Estimated by a model fitted to DFT

The interstitial As atom in the +3 charge state in LiTaO3 [R3c] (rhombohedral) was studied in ML-estimated r2SCAN, where its migration barrier equals 1.89 eV.
Within surrogate HSE06, W on Si's site next to interstitial O in ZrSiO4 [I41/amd] (remark: shallow levels aren't counted) is found to have an energy of the -1/-2 transition above the valence band top of 5.15 eV.
Be on Ca's site next to I on F's site in fluorite CaF2 was studied in ML-HSE06 (remark: shallow levels aren't counted), where its (+2/+1) level measured from the valence band maximum equals 2.13 eV.
Within surrogate HSE06, Ag occupying one Mg site and an extra Fe atom between lattice sites side by side in periclase (MgO) (remark: shallow levels aren't counted) is found to have a ε(+1/0) above the valence band maximum of 3.3 eV.
A nearest-neighbor pair of a Cl atom occupying a C site and Al replacing a Si atom in 4H-SiC [P63mc] was studied in estimated HSE06, where its binding energy of the +2 complex equals 2.08 eV.
Within ML-estimated HSE06, an interstitial Cu atom with Mo occupying one Sn site as its nearest neighbour in litharge-type SnO (remark: shallow levels aren't counted) is found to have a depth of the +3/+2 level below the CBM of 0.48 eV.
Within ML-estimated r2SCAN, diffusing Ta interstitials, q = +1 in Si2N2O (orthorhombic) is found to have a diffusion barrier of 0.99 eV.
Within ML-predicted HSE06, the nearest-neighbour configuration of the Hf-on-Y substitution and substitutional As on the Y site in bixbyite Y2O3 is found to have a binding energy (positive if they attract) (between neutral defects) of 1.32 eV.